These calculated values have been blurred a little, so none is exact

HfO2 in Pca21, La migration by the interstitial mechanism, polar orthorhombic, charge +3 by approximate HSE06 (remark: In r2SCAN a form with the displaced host atom further from the guest, or the host further rearranged, lies up to 0.3 eV below the lowest compact form; The r2SCAN search in 96 sites also met a path whose top is at only about 2.9 eV) → energy barrier for migration along [0 0 1] 3.28 eV